Compound & Symmetry & Method & Result \\
\hline
Mg6Zn15Ag4Pt17 & Ibam & ML-r2SCAN & C11 218 GPa \\
PrCoTeO$_6$ & #149 & ML-r²SCAN+U shifted to the HSE06 gap & real part of the complex refractive index at 589 nm 2.0 \\